Crystal & Theory & Remark & Density [g/cm³] \\
\hline
glassy Zn-B-P-O (cation ratio Zn:B:P = 42:38:20) & ML-r²SCAN+rVV10 & a learned potential made the glass & 3.5 \\
amorphous Zr43Hf32Ti25 oxide & ML-r²SCAN+rVV10 & a learned potential made the glass & 6.4 \\
glassy nickel-phosphorus (53 at.% Ni and 47 at.% P) & ML-DFT (r2SCAN) & a learned potential made the glass & 5.8 \\
glassy Zn-Sn-Ga-Al-O (cation ratio Zn:Sn:Ga:Al = 36:24:23:17) & ML-r²SCAN+rVV10 & a learned potential made the glass & 5.4 \\
amorphous Fe79B17Al4 & ML-DFT (r2SCAN) & a learned potential made the glass & 7.2 \\
glassy Hf-P-B-Si-O (cation ratio Hf:P:B:Si = 65:18:9:8) & ML-r²SCAN+rVV10 & a learned potential made the glass & 6.7 \\
glassy Si/Al-doped Bi$_{2}$O$_{3}$ (15 cation % Si and 9 cation % Al) & ML-r²SCAN+rVV10 & a learned potential made the glass & 7.5 \\
amorphous Zr70La30 oxide & ML-r²SCAN+rVV10 & a learned potential made the glass & 5.7 \\
glassy Si-Al-Y-O (cation ratio Si:Al:Y = 59:29:12) & ML-r²SCAN+rVV10 & a learned potential made the glass & 2.8 \\
amorphous Nb78Hf22 oxide & ML-r²SCAN+rVV10 & a learned potential made the glass & 5.1 \\
amorphous Ge59S28Sn13 & ML-r²SCAN+rVV10 & a learned potential made the glass & 4.8 \\
glassy phosphorus-tellurium-sulfur (31 at.% P, 54 at.% Te and 15 at.% S) & ML-r²SCAN+rVV10 & a learned potential made the glass & 4.5 \\